# Values estimated by a neural network for real and hypothetical materials

ML-r2SCAN with HSE06 band edges gives an arsenic-on-silicon antisite in AsSi2 (R-3m) (remark: further charges may be stable) a transition level above valence band (0/-1) of 1.0 eV.
ML-DFT-r2SCAN predicts that Ag2Pd (R-3m) has a bulk modulus of 127 GPa.